Rough figures, taken from calculations and perturbed at random.

For the Ti_{Mg}–Na_{Mg} complex in magnesium monoxide (MgO), the binding energy for neutral defects (> 0 is attractive) expected from approximate HSE06 is about 5.02 eV.
Approximate HSE06 predicts the binding energy for neutral defects (> 0 is attractive) for the Hᵢ–Hf_{In} complex in bixbyite diindium trioxide (Ia-3, cubic) to be 0.0 eV.
The binding energy for neutral defects (> 0 is attractive) that approximate HSE06 assigns to the V_{O}–Y_{Hf} complex in hafnium zirconate (HfZrO₄) (Pc, monoclinic, ordered alloy) is 3.81 eV.
With exchange and correlation described by approximate HSE06, the binding energy for neutral defects (> 0 is attractive) for the N_{O}–Ca_{Hf} complex in monoclinic hafnium(IV) oxide (P2₁/c, monoclinic) (remark: the host may rearrange around Ca_Hf(0)) is 2.5 eV.
